Formula	Symmetry	System	Theory	Remark	Result
NiAl(110) on Al2O3(01−12) (corundum structure)	-	-	ML-r2SCAN+rVV10 with HSE06 band edges	-	electron barrier 3.91 eV
IrCuAl2	Cmme	-	ML-DFT-r2SCAN	-	formation energy -0.71 eV/atom
monolayer PdSe2 on Al(100)	-	-	ML-r2SCAN+rVV10 with HSE06 band edges	this method failed a lab check	electron barrier 1.07 eV
(100) Na2SiS3 surface	Cmc2_1, #36	-	ML-DFT-r2SCAN	-	ionization potential 5.16 eV
a-Se68Si17S8Ga7	-	-	an ML model of a learned potential	-	density 3.49 g/cm³
face-centered cubic Pt	-	dilute limit of Co doping	ML-DFT-r2SCAN	-	heat of solution from its element -0.65 eV
amorphous Mg64P15Ge12Sb9 alloy	-	-	ML-r2SCAN+rVV10	a learned potential made the glass	density 2.84 g/cm³
(0001) TiZnLa2O6 surface	R3m, #160	from the bulk band edges	ML-DFT-HSE06	-	ionization potential 5.74 eV
amorphous As59Ta41 oxynitride with 18% N	-	-	an ML model of a learned potential	-	density 5.35 g/cm³
tetragonal Cu2ZnGeS4 (110)/trigonal SiO2 (01-11)	-	-	ML-r2SCAN+rVV10 with HSE06 band edges	-	valence offset (film less substrate) 3.56 eV
GeBi2S4	R-3m	-	ML-HSE06+D3	-	estimated band gap 1.14 eV
MoO3 (100) covered by Li (110)	-	-	ML-r2SCAN+rVV10 with HSE06 band edges	-	electron barrier 0.36 eV
HfB2	P6_422, #181	neutral V_Hf, hafnium chemical potential at its upper limit	ML-DFT-r2SCAN	-	formation energy 5.33 eV
In0.875Ga0.125As/In0.875Ga0.125As0.375P0.625 (substrate: GaAs(001))	-	-	ML-HSE06+SOC	this method failed a lab check	hole barrier from the first layer into the second 0.36 eV
InAs0.25P0.75/InAs0.375P0.625 (substrate: GaAs(001))	-	-	ML-HSE06+SOC	this method failed a lab check	electron barrier from the first layer into the second -0.05 eV
GaZnCs2Br5	I4mm, #107	-	ML-r2SCAN+rVV10	-	electron effective mass 0.57 m_e